{"formula": "Hg2BaAs2", "sg": "I4_1/amd", "xc": "ML-HSE06", "E_f [eV atom⁻¹]": -0.56}
{"formula": "Y0.5Bi0.5InO3/KTa0.75Sb0.25O3 on KTaO3(001)", "xc": "an ML model of a dielectric-dependent hybrid with spin–orbit coupling", "remark": "this method failed a lab check", "valence band offset Ev(Y0.5Bi0.5InO3) − Ev(KTa0.75Sb0.25O3) [eV]": 1.13}
{"formula": "Pd2FeW", "sg": "I-4m2", "xc": "ML-r2SCAN", "predicted bandgap energy [eV]": 0.00}
{"formula": "YRh2B2Tl", "sg": "C2/m", "xc": "ML-PBEsol", "bulk modulus B0 [GPa]": 117}